| compound | space group | system | functional | ionization energy [eV] |
|---|---|---|---|---|
| (001)-oriented NaIn3I8 surface | C2/m | - | ML-r2SCAN+rVV10 | 6.36 |
| (11-20)-oriented BiAlF6 surface | R-3 | - | ML-DFT-r2SCAN | 9.00 |
| CaAl2SiN4 | Pc | (010) surface | ML-DFT-r2SCAN | 4.21 |
| (100)-oriented H2MgHfO4 surface | I-4 | - | ML-DFT-r2SCAN | 6.78 |
| (10-10)-oriented CoBIrS5 surface | P3221 | - | ML-r2SCAN+rVV10 | 5.55 |
| Ba2Hf7O16 | R-3 | (11-23) surface | ML-DFT-r2SCAN | 6.27 |
| (010)-oriented Ba3PbSe4 surface | Cmcm | - | ML-r2SCAN+rVV10 | 4.26 |
| Li5Cu4Nb3S12 | P222 | (010) surface | ML-DFT-r2SCAN | 5.21 |
| PbMoO4 | P2/c | (010) surface | ML-r2SCAN+U+rVV10 | 6.63 |
| (001)-oriented Cs3TaSb8 surface | C2 | - | ML-r2SCAN+rVV10 | 3.37 |
| CaSn2O5 | Cmcm | (010) surface | ML-DFT-r2SCAN | 6.40 |
| AcRhPuO6 | P312 | (10-11) surface | ML-r2SCAN+U | 5.17 |